Task: estimate the ML-DD-RSH-CAM result for a vacant oxygen site in cubic calcium oxide in Fm-3m, #225 (remark: further charges may be stable).
Answer: E(0/1+) - E$_{VBM}$ 4.93 eV

Q: What does ML-r2SCAN+rVV10 give for orthorhombic cadmium thiogallate in I2$_{1}$2$_{1}$2$_{1}$, #24?
A: The electron band mass is 0.238 mₑ.

Q: What does an ML model of a dielectric-dependent hybrid+SOC give for the β-(Al$_{x}$In$_{1-x}$)$_{2}$O$_{3}$ (x = 0.75)/β-AlGaO$_{3}$ heterojunction grown on β-Al$_{0.5}$Ga$_{1.5}$O$_{3}$(001) (remark: this method failed a lab check)?
A: The VBO (β-Al$_{1.5}$In$_{0.5}$O$_{3}$ − β-AlGaO$_{3}$) is -0.07 eV.

Q: What does ML-SCAN give for Ca2Ga5SnW2N11 in P1?
A: The E$_{f}$ is -0.60 eV/atom.